Ba3Al3TaSi2O14 in Cm by ML-HSE06 hybrid DFT -> electronic permittivity 2.94